Estimates, from a fitted model

Columns: ML-estimated band gap [electron volts]; ML-estimated shear modulus G [GPa]; ML-estimated modulus of compression [gigapascals]
Na$_2$Sm$_2$GeS$_6$ is 2.92 19.2 37.6
K$_3$Cr$_{1.95}$Rh$_{0.05}$P$_3$S$_{12}$ is 1.47 10.8 19.8
BaBO3 is 5.07 19.4 57
Na1.16In1.18Sb0.66Se0.2O3.8 is 3.27 40.3 100
Sr0.8Sn0.2Se is 2.06 27.3 46.3
In$_{0.85}$Ga$_{1.15}$CuS$_{3.5}$ is 1.98 27.5 60
Sr$_2$Ti$_4$O$_9$F$_2$ is 3.11 60 121
Ho4Ti(SO)4 is 0.99 48.8 102